Machine-learning estimates, not calculations

Task: estimate the ML-predicted r²SCAN+rVV10 result for a Co₂FeGa(100)/tetragonal PbTiO₃(100) junction (remark: this method failed a lab check: work of separation).
Answer: work of separation per unit area 2.45 J/m²